Mo-terminated MoB2 (0001)/Ni (001) interface
functional: ML-r²SCAN+rVV10
remark: this method failed a lab check
interfacial work of separation: 5.36 J/m²